compound  space group  case  method  result
OsO2  P42/mnm  (110) surface  ML-RPBE  RPBE ΔE_ads(*S) -0.21 eV
Ga21FeB12  Fm-3  (111) surface  ML-RPBE  RPBE ΔE_ads(*O) -0.46 eV
WRa2  Pnma  (001) surface  ML-RPBE  RPBE ΔE_ads(*S) -2.55 eV
Ba3BiZr2O9 (0001) surface  No. 164  -  ML-RPBE  RPBE ΔE_ads(*H) -0.86 eV